Estimated by a model fitted to DFT

According to ML-HSE06, the (Zr(Hf)–Hf(O)) defect complex in monoclinic HfO₂ has a pairing energy for neutral defects (positive means attraction) of 0.33 eV.